Output of a DFT surrogate for real and hypothetical materials (not first-principles results):

YSc2Al3 in P4/mmm, (210) surface plane / ML-GGA-PBEsol / surface energy 1.49 J/m2
Ba2Al24Fe3Pd19 in Fmm2, (311) surface plane / ML-r2SCAN meta-GGA / work function 4.00 eV
Li2Mg in C2/m, Mg–Li antisite pair, charge: 0 / ML-r2SCAN meta-GGA / energy to exchange two nearby atoms 0.02 eV
PbSnO3/NaSbO3 heterostructure, strained to Sr0.5Pb0.5SnO3 (001) / an ML model of a dielectric-dependent hybrid with spin–orbit coupling (remark: this method failed a lab check) / hole barrier from the first layer into the second 1.03 eV
Y3Au7Si4 in Immm / ML-GGA-PBEsol / bulk modulus 129 GPa
P21/c La2SiO5(100)/I-42d CuGaS2(110) heterojunction / ML-r2SCAN+rVV10 with HSE06 band edges / valence offset (film less substrate) -2.31 eV
silicon hafnium strontium oxide glass (Si0.65Hf0.3Sr0.05O1.95) / ML-r2SCAN meta-GGA (remark: a learned potential made the glass) / static dielectric constant 7.09
VS2/single-layer MoSSe (Se side down) contact / ML-r2SCAN+rVV10 / unrelaxed work of separation 0.35 J/m²
Sc2FeW5B2 in P4/mbm / ML-r2SCAN meta-GGA / shear modulus 115 GPa
Se-Ge-Sb-S glass (24 at.% Ge, 19 at.% Sb and 13 at.% S, balance Se) / an ML model of a learned potential / density 4.51 g/cm³
SmS in Fm-3m / ML-r2SCAN meta-GGA / plasma frequency 6.83 eV
Pnnm CaBr2(100)/R-3m Bi2Te2S(0001) heterojunction / ML-r2SCAN+rVV10 with HSE06 band edges / valence offset (film less substrate) -2.82 eV
BaAg2GeS4 in P3121, F on S's site, in the growth that favours it most / ML-r2SCAN with HSE06 band edges (remark: further charges may be stable) / formation energy with Fermi level in mid gap 1.53 eV
film of P42/mnm CrO2(110) on Amm2 SrNb6O16(010) / ML-r2SCAN+rVV10 with HSE06 band edges (remark: this method failed a lab check) / electron barrier 1.70 eV
CsMn2Cl6 in P-31m, (10-12) surface plane / ML-r2SCAN+U+rVV10 / surface energy 0.24 J/m2
amorphous Zr51Ti36Y13 oxide / ML-r2SCAN with HSE06's shift (remark: a learned potential made the glass; this method failed a lab check) / predicted Tauc gap 4.36 eV
TlGa3(BO3)4 in R32, magnesium replacing gallium / ML-DD-RSH-CAM (remark: further charges may be stable) / transition level above valence band (+1/0) 0.87 eV
Sn7MgF16 in Fm-3m / ML-PBE0 / formation energy -2.43 eV/atom
silicon aluminum boron oxide glass (Si0.6Al0.35B0.05O1.8) / ML-r2SCAN meta-GGA (remark: a learned potential made the glass) / static dielectric constant 4.81
Cs(N2O3)(NO3) in P1 / ML-r2SCAN+U / shear modulus 5.0 GPa
Zr3PN6 in Cmc21, (221) surface / ML-RPBE / adsorption energy of H by RPBE -1.24 eV
Zn2Ge2AsP3 in C2, Co on Ge's site / ML-HSE06 hybrid DFT (remark: further charges may be stable) / transition level above valence band (+1/0) 0.01 eV
amorphous SiO2–HfO2 dielectric stack incorporating a layer of Pm–Ga–O with cation fractions of 75% Pm and 25% Ga / ML-r2SCAN meta-GGA (remark: a learned potential made the glass; this method failed a lab check; the HfO2 is largely crystalline) / threshold shift -0.436 V
PbCa4N3 in P63/mmc, (10-12) surface plane / ML-r2SCAN meta-GGA / work function 2.70 eV